Surrogate-model predictions

tetragonal SrNb4O6(001) grown on tetragonal TaMoN(001); estimated r2SCAN+rVV10; work of separation 2.54 J/m²
hexagonal Ti(10-11) grown on rhombohedral Ti5Al2C3(0001); estimated r2SCAN+rVV10; work of separation 4.08 J/m²
cubic PbTe(110) grown on cubic RuSi(110); estimated r2SCAN+rVV10; work of separation 1.53 J/m²
bcc Nb(110) grown on rhombohedral RbLuSe2(0001); estimated r2SCAN+rVV10 (remark: this method failed a lab check: work of separation); work of separation 0.28 J/m²
L12 NbIr3(100) grown on c-BN(100); estimated r2SCAN+rVV10 (remark: this method failed a lab check: work of separation); work of separation 3.69 J/m²
tetragonal Cr5B3(001) grown on L21 Co2FeAl(110); estimated r2SCAN+rVV10; work of separation 5.15 J/m²
tetragonal Ba2CaWO6(110) grown on cubic BaSnO3(100); estimated r2SCAN+rVV10; work of separation 2.98 J/m²
orthorhombic Ir2Si(001) grown on orthorhombic Nb2B3(010); estimated r2SCAN+rVV10; work of separation 4.88 J/m²
orthorhombic NiSi(001) grown on cubic SrO(100); estimated r2SCAN+rVV10 (remark: this method failed a lab check: work of separation); work of separation 1.25 J/m²
hexagonal Ti5Si3(10-10) grown on CrB-type NiB(010); estimated r2SCAN+rVV10; work of separation 4.04 J/m²
tetragonal Ti2N(111) grown on cubic PbTe(100); estimated r2SCAN+rVV10 (remark: this method failed a lab check: work of separation); work of separation 2.03 J/m²
TiAl(101) bonded to C(0001) (graphite structure); estimated r2SCAN+rVV10 (remark: this method failed its lab check); work of separation 0.51 J/m²
tetragonal TaO2(110) grown on tetragonal Ti5Te4(110); estimated r2SCAN+rVV10; work of separation 1.33 J/m²
orthorhombic NbB(010) grown on chalcopyrite MgGeP2(110); estimated r2SCAN+rVV10 (remark: this method failed a lab check: work of separation); work of separation 3.4 J/m²
L10 NbIr(110) grown on orthorhombic Ru2Si(100); estimated r2SCAN+rVV10; work of separation 5.81 J/m²
F-43m GaN(110) on R-3m TlSbTe2(0001); estimated r2SCAN+rVV10; work of separation 0.55 J/m²